Estimates, from a fitted model

Columns: ML-estimated enthalpy of formation [eV/atom]; ML-estimated volume per atom V₀ [Å³/atom]; ML-estimated CTE [10⁻⁶/K]
La<sub>3</sub>Si<sub>4</sub>, -0.77 23.8 11.5
C<sub>2</sub>Si<sub>3</sub>Fe<sub>8</sub>O<sub>21</sub>, -2.00 10.76 8.2
Ti2FePd, -0.41 14.60 11.4
Cl10Li6NiPt, -1.64 18.94 31.6
Mn<sub>12</sub>InO<sub>23</sub>F<sub>5</sub>, -2.03 10.55 8.9
Li<sub>5</sub>Ho<sub>9</sub>ReB<sub>3</sub>O<sub>24</sub>, -3.21 11.76 9.3
tetragonal Nd<sub>5</sub>Os<sub>3</sub> (#130), -0.17 25.1 10.2
Cs2CBr6, -1.07 34.9 45.8
Ag<sub>12</sub>As<sub>4</sub>O<sub>13</sub>, -0.76 14.66 16.2
Ni<sub>6</sub>As<sub>4</sub>S<sub>9</sub>, -0.42 15.99 12.9
Nd<sub>4</sub>SiRu<sub>4</sub>O<sub>16</sub>, -2.51 12.37 7.9
Rb<sub>3</sub>As<sub>2</sub>Br<sub>3</sub>O<sub>12</sub>, -0.99 17.82 40.0
Ir<sub>3</sub>O<sub>8</sub>, -0.68 11.09 5.7
tetragonal YSb<sub>2</sub> (#141), -0.84 27.0 13.8
Sr4BrF7, -4.02 17.03 22.5
YK<sub>3</sub>I<sub>6</sub>O<sub>18</sub>, -1.02 16.83 30.8
SrSe<sub>2</sub>, -1.54 28.1 17.0
BFO, -2.82 11.22 25.4
NaLi<sub>8</sub>SbAs<sub>2</sub>, -0.73 17.68 25.4
CrLa<sub>3</sub>, 0.02 30.8 10.1
Ca<sub>0.34</sub>Sr<sub>0.66</sub>F<sub>2</sub>, -4.22 15.24 19.5
La<sub>5</sub>Fe<sub>3</sub>, 0.00 27.1 11.9
Ca<sub>2</sub>Sc<sub>5</sub>, -0.03 29.8 14.9
Ca(AsF<sub>6</sub>)F, -2.92 14.43 20.1
Hf2Ag3, -0.10 18.65 11.4
cubic Li<sub>2</sub>RbGdCl<sub>6</sub> (#225), -2.37 25.0 29.2
K<sub>3</sub>Cs<sub>2</sub>YAu<sub>2</sub>Cl<sub>14</sub>, -1.67 29.8 38.5
KTl<sub>2</sub>CdBr<sub>5</sub>, -1.17 32.7 32.2
Cu<sub>3</sub>HfTi<sub>2</sub>O<sub>9</sub>, -2.39 11.10 6.8
KTaS3, -1.27 23.9 21.8
Mn<sub>2</sub>Re<sub>5</sub>HO<sub>20</sub>, -1.70 15.32 12.6
IS<sub>1.8715</sub>Se<sub>0.0985</sub>, 0.00 31.6 31.6